README: all listed values are machine-learned estimates of what the stated method would give and should not be cited as calculations or measurements. Some random noise has been added.

The table lists the ML-predicted HSE06 complex binding energy for neutral defects (energy cost of separating the pair) for the Au_{Ge}-Au_{i} complex in α-quartz germanium oxide (P3121) as 2.0 eV.
At the ML-predicted r2SCAN level, the interfacial dopant segregation energy for one Sc atom in an interstitial position in the interfacial region of Y3Si5/Ge (110) (remark: an idealized interface) is about -2.83 eV.
This section concerns the NbGe2/Ge (110) interface with interstitial W (remark: an idealized interface), whose interface segregation energy (referenced to the dopant inside the semiconductor, negative if the best interface site attracts it) in ML-predicted r2SCAN is -3.8 eV.
Entry for interstitial Li complexed with a missing O atom in zircon-type ZrSiO4: ML-predicted HSE06 binding energy for neutral defects (positive means attraction) = about 1.41 eV.
The association energy (neutral pair from neutral constituents, isolated defects minus complex) that ML-predicted HSE06 assigns to a Sb–Li defect pair (Sb$_{Te}$–Li$_{i}$) in cubic ZnTe (zinc telluride) (#216) is 2.0 eV.
For Cu on Si's site next to Pd on Si's site in diamond cubic Si (Fd-3m), the binding energy (positive if they attract) (between neutral defects) at the ML-predicted HSE06 level of theory is 1.0 eV.
Density functional theory with ML-predicted r2SCAN+rVV10 puts the relaxed separation work for Au (111) bonded to BaSO4 (100) with 0.47 ML of H in between (remark: this method failed a lab check: a work of adhesion's change between two substrates) at 0.2 J/m².
Within ML-predicted r2SCAN, the interface segregation energy (lowest-energy interface site minus semiconductor bulk site) for Ge on the Si sublattice at the interface of Si (111) with an overlayer of YGa6 (remark: an idealized interface) comes to 0.0 eV.
The table lists the ML-predicted r2SCAN+rVV10 relaxed work of adhesion for the interface between NiAl (110) and Ta2C (01-12) containing B impurities at 2.9e14 cm⁻² (remark: this method has passed no lab check, and failed one on pairs that react) as 3.6 J/m².
With ML-predicted r2SCAN, the interface segregation energy for Hf2Ni (relaxed from COD 1524523) on Si (100) with an interstitial B atom at the interface (remark: an idealized interface) is about -2.6 eV.
With ML-predicted HSE06, the binding energy of the complex for neutral defects (energy cost of separating the pair) for the O-Ti pair (Oᵢ–Ti(Mo)) in 2H-MoS₂ is 0.2 eV.
Here the segregation energy per atom (most stable interface position minus a position inside the semiconductor) for the Au_i defect at the boundary between Si (111) and a film of Pt2Si (ThH2 type) (remark: an idealized interface) is given by ML-predicted r2SCAN as -1.85 eV.
Here the interface segregation energy for the Mo3Si/Ge (110) heterointerface hosting the P-on-Ge substitution (remark: an idealized interface) is given by ML-predicted r2SCAN as about -1.4 eV.
ML-predicted HSE06 | the Cl_C–La_Si pair in 3C-SiC | binding energy (positive if they attract) (between neutral defects) | about 2.6 eV
In ML-predicted r2SCAN, the relaxed work of separation (impurity left on the energetically preferred surface) associated with the Zn (0001)-on-LiGaO2 (100) interface carrying 3.2 atoms/nm² of C (remark: not checked against measurements) is about 1.4 J/m².
For Zr substituting for Ti neighboring an O vacancy defect in rutile titanium dioxide (P42/mnm), the complex binding energy (energy cost of separating the pair) for neutral defects at the ML-predicted HSE06 level of theory is -0.1 eV.
The E_bind (positive = bound) for neutral defects for a Ba–Sr defect pair (Ba_{Si}–Sr_{Si}) in Si-I, according to ML-predicted HSE06, is 1.9 eV.
Checked the ML-predicted HSE06 pair binding energy (positive means attraction) for neutral defects for Ca on Si's site next to Cu on Si's site in zinc-blende SiGe (F-43m, an ordered alloy) and got about 1.4 eV.
